# Predictions of a model fitted to DFT for known or invented materials (not first-principles results)

We ran ML-r2SCAN on Tm3Zn15C3N8 in Pm and found that its formation energy is -0.41 eV/atom.

We ran ML-r2SCAN on Cs3SbO5 in Cmcm and found that its formation energy is -1.47 eV/atom.